Values estimated by a neural network for materials that may not exist (not simulated directly).

Calculations on the interface between a-Zr0.9Mg0.1O1.9 and InP with ML-r2SCAN with hybrid band edges (remark: a learned potential made the glass; this method failed a lab check) yield a CBO (Zr0.9Mg0.1O1.9 − InP) of 2.17 eV. Calculations on the interface between a-Si0.5Ta0.5O1.93N0.21 and 4H-SiC with ML-r2SCAN with hybrid band edges (remark: a learned potential made the glass; this method failed a lab check) yield a CBO (Si0.5Ta0.5O1.93N0.21 − 4H-SiC) of 0.81 eV. Calculations on amorphous ScSmO3 on InAlAs2 with ML-r2SCAN with hybrid band edges (remark: a learned potential made the glass; this method failed a lab check; 4f levels left out) yield a CBO (ScSmO3 − InAlAs2) of 1.75 eV. Calculations on the interface between a-Si0.5Ta0.5O1.93N0.21 and 1L WS2 with ML-r2SCAN with hybrid band edges (remark: a learned potential made the glass; this method failed a lab check) yield a CBO (Si0.5Ta0.5O1.93N0.21 − WS2) of 0.92 eV. Calculations on the interface between a-Mg0.9Ba0.1O and GaN with ML-r2SCAN with hybrid band edges (remark: a learned potential made the glass; this method failed a lab check) yield a CBO (Mg0.9Ba0.1O1 − GaN) of 1.12 eV. Calculations on amorphous Be0.8Si0.2O1.2 on Si3Ge with ML-r2SCAN with hybrid band edges (remark: a learned potential made the glass; this method failed a lab check) yield a CBO (Be0.8Si0.2O1.2 − Si3Ge) of 3.01 eV. With ML-r2SCAN with hybrid band edges, we obtain for the interface between a-ScO0.91N0.39 and Si (remark: a learned potential made the glass; this method failed a lab check) a CBO (Sc1O0.91N0.39 − Si) of 1.10 eV. Calculations on amorphous Al0.9Ho0.1O1.5 on monolayer MoSe2 with ML-r2SCAN with hybrid band edges (remark: a learned potential made the glass; this method failed a lab check; 4f levels left out) yield a CBO (Al0.9Ho0.1O1.5 − MoSe2) of 1.88 eV. Calculations on the interface between a-Al0.6Ho0.4O1.5 and Ge with ML-r2SCAN with hybrid band edges (remark: a learned potential made the glass; this method failed a lab check; 4f levels left out) yield a CBO (Al0.6Ho0.4O1.5 − Ge) of 2.84 eV. Calculations on the interface between a-Ga0.7Y0.3O1.5 and 4H-SiC with ML-r2SCAN with hybrid band edges (remark: a learned potential made the glass; this method failed a lab check) yield a CBO (Ga0.7Y0.3O1.5 − 4H-SiC) of -0.54 eV. Calculations on amorphous Ti0.9Si0.1O2 on In2AsP with ML-r2SCAN with hybrid band edges (remark: a learned potential made the glass; this method failed a lab check) yield a CBO (Ti0.9Si0.1O2 − In2AsP) of 1.70 eV. With ML-r2SCAN with hybrid band edges, we obtain for the interface between a-Ba0.7Ti0.3O1.3 and GaN (remark: a learned potential made the glass; this method failed a lab check) a CBO (Ba0.7Ti0.3O1.3 − GaN) of 1.55 eV. With ML-r2SCAN with hybrid band edges, we obtain for the interface between a-Zr0.6Ti0.4O2 and 1L MoS2 (remark: a learned potential made the glass; this method failed a lab check) a CBO (Zr0.6Ti0.4O2 − MoS2) of 1.15 eV. With ML-r2SCAN with hybrid band edges, we obtain for the interface between a-Ga0.9Ta0.1O1.6 and 4H-SiC (remark: a learned potential made the glass; this method failed a lab check) a CBO (Ga0.9Ta0.1O1.6 − 4H-SiC) of -0.68 eV. Calculations on the interface between a-Al0.6Ba0.4O1.11N0.12 and 4H-SiC with ML-r2SCAN with hybrid band edges (remark: a learned potential made the glass; this method failed a lab check) yield a CBO (Al0.6Ba0.4O1.11N0.12 − 4H-SiC) of 0.64 eV. Calculations on the interface between a-Tm0.9Y0.1O0.91N0.39 and Ge7Sn with ML-r2SCAN with hybrid band edges (remark: a learned potential made the glass; this method failed a lab check; 4f levels left out) yield a CBO (Tm0.9Y0.1O0.91N0.39 − Ge7Sn) of 2.36 eV. With ML-r2SCAN with hybrid band edges, we obtain for the interface between a-Zr0.7Sc0.3O1.85 and Si3Ge (remark: a learned potential made the glass; this method failed a lab check) a CBO (Zr0.7Sc0.3O1.85 − Si3Ge) of 1.49 eV. With ML-r2SCAN with hybrid band edges, we obtain for the interface between a-Tm0.8Nb0.2O1.7 and 4H-SiC (remark: a learned potential made the glass; this method failed a lab check; 4f levels left out) a CBO (Tm0.8Nb0.2O1.7 − 4H-SiC) of -0.02 eV. Calculations on the interface between a-BeCaO2 and GaN with ML-r2SCAN with hybrid band edges (remark: a learned potential made the glass; this method failed a lab check) yield a CBO (BeCaO2 − GaN) of 1.74 eV. Calculations on the interface between a-Zr0.6Y0.4O1.8 and InP with ML-r2SCAN with hybrid band edges (remark: a learned potential made the glass; this method failed a lab check) yield a CBO (Zr0.6Y0.4O1.8 − InP) of 2.31 eV. With ML-r2SCAN with hybrid band edges, we obtain for the interface between a-Sm2O3 and 1L WS2 (remark: a learned potential made the glass; this method failed a lab check; 4f levels left out) a CBO (Sm2O3 − WS2) of 2.87 eV. Calculations on the interface between a-La0.7Hf0.3O1.41N0.16 and GaN with ML-r2SCAN with hybrid band edges (remark: a learned potential made the glass; this method failed a lab check) yield a CBO (La0.7Hf0.3O1.41N0.16 − GaN) of 1.58 eV. With ML-r2SCAN with hybrid band edges, we obtain for amorphous Tm0.8Dy0.2O1.5 on monolayer MoS2 (remark: a learned potential made the glass; this method failed a lab check; 4f levels left out) a CBO (Tm0.8Dy0.2O1.5 − MoS2) of 3.30 eV. With ML-r2SCAN with hybrid band edges, we obtain for the interface between a-Sc0.8Si0.2O1.6 and 4H-SiC (remark: a learned potential made the glass; this method failed a lab check) a CBO (Sc0.8Si0.2O1.6 − 4H-SiC) of 1.13 eV. With ML-r2SCAN with hybrid band edges, we obtain for the interface between a-Dy0.8Si0.2O1.6 and 4H-SiC (remark: a learned potential made the glass; this method failed a lab check; 4f levels left out) a CBO (Dy0.8Si0.2O1.6 − 4H-SiC) of 0.64 eV. Calculations on the interface between a-ZrO2 and InSb with ML-r2SCAN with hybrid band edges (remark: a learned potential made the glass; this method failed a lab check) yield a CBO (ZrO2 − InSb) of 2.66 eV. With ML-r2SCAN with hybrid band edges, we obtain for the interface between a-Lu0.7Sn0.3Te1.65 and GaN (remark: a learned potential made the glass; this method failed a lab check) a CBO (Lu0.7Sn0.3Te1.65 − GaN) of 0.87 eV. With ML-r2SCAN with hybrid band edges, we obtain for the interface between a-La0.6Hf0.4O1.46N0.16 and GaN (remark: a learned potential made the glass; this method failed a lab check) a CBO (La0.6Hf0.4O1.46N0.16 − GaN) of 1.65 eV. Calculations on amorphous Y0.9B0.1O1.5 on Si3Ge with ML-r2SCAN with hybrid band edges (remark: a learned potential made the glass; this method failed a lab check) yield a CBO (Y0.9B0.1O1.5 − Si3Ge) of 2.01 eV. With ML-r2SCAN with hybrid band edges, we obtain for amorphous AlPO4 on InAs (remark: a learned potential made the glass; this method failed a lab check) a CBO (AlPO4 − InAs) of 5.11 eV. With ML-r2SCAN with hybrid band edges, we obtain for the interface between a-Al0.8Ho0.2O1.5 and GaAs (remark: a learned potential made the glass; this method failed a lab check; 4f levels left out) a CBO (Al0.8Ho0.2O1.5 − GaAs) of 2.21 eV. With ML-r2SCAN with hybrid band edges, we obtain for the interface between a-Hf0.9Dy0.1O1.95 and 1L WS2 (remark: a learned potential made the glass; this method failed a lab check; 4f levels left out) a CBO (Hf0.9Dy0.1O1.95 − WS2) of 2.06 eV.